Approximate values from a learned model for real and hypothetical materials (not simulated directly):

We ran ML-r²SCAN on Ca5Pd2Pt (space group I4/mcm) and found that its plasma frequency is 2.56 eV.

We ran an ML model of a dielectric-dependent hybrid+SOC on SrHfO3/Ba0.5Ca0.5HfO3 on SrZrO3(001) (remark: this method failed a lab check) and found that its conduction band offset ΔEc (positive if lower in the first layer) is -0.37 eV.

We ran ML-r2SCAN+D3 on amorphous Te-Se-Sb (32 at.% Se and 9 at.% Sb, balance Te) (remark: a learned potential made the glass) and found that its predicted band gap excluding tail states is 0.93 eV.

We ran ML-HSE on Zn8Be7AuMn16 (space group P1) and found that its predicted bandgap is 0.00 eV.